# Estimates from a network trained on simulations for materials that may not exist

* Au1 N1 Te1(20-1) surface in #12: ML-r2SCAN+rVV10 work function φ 4.59 eV
* Al1 As2 Li1 in #113, Al and Li on each other's sites, charge: 0: ML-r2SCAN+rVV10 formation energy of a close antisite pair 1.19 eV
* non-crystalline Si0.85Ca0.15O0.984N0.578: ML-DFT (r2SCAN) (remark: a learned potential made the glass) static dielectric constant ε_0 7.09
* P1 Rb1 Se5 Ti1 in #2: ML-r2SCAN+rVV10 effective hole mass 1.91 m0
* amorphous Sn59Ga20In13Zn8 oxide: ML-DFT (r2SCAN) (remark: a learned potential made the glass) static dielectric constant ε_0 14.4
* Ba1 F6 Mn1 in #148: ML-hybrid DFT (HSE06) predicted E_g 5.40 eV
* Ba2 O5 Y2(100) surface in #12: ML-r2SCAN+rVV10 ionisation energy 3.45 eV
* chalcopyrite AlGaP2, P_Al: ML-r2SCAN with HSE06 band edges (remark: further charges may be stable) donor level (+/0) above E_v 1.45 eV